The point defect N_O in BaMo4O8(PO4)2 [I-42m] was studied in ML-HSE06 (remark: further charges may be stable), where its (0/-1) defect level above the top of the valence band equals 1.88 eV.
Within ML-r2SCAN with HSE06 band edges, the point defect Pd_Hg in HgBeSe2 [Pna2_1] (remark: further charges may be stable) is found to have a (0/-1) defect level above the top of the valence band of 1.16 eV.
Within ML-r2SCAN with HSE06 band edges, the point defect Ta_C in C4H8N2O2 [Pbca] (remark: further charges may be stable) is found to have a (0/-1) defect level above the top of the valence band of 4.53 eV.
Within ML-r2SCAN+rVV10 with HSE06 band edges, the point defect N_Te in ordered Ba0.5Ca0.5Te2 [P4/nbm] (remark: further charges may be stable) is found to have a (0/-1) defect level above the top of the valence band of 0.01 eV.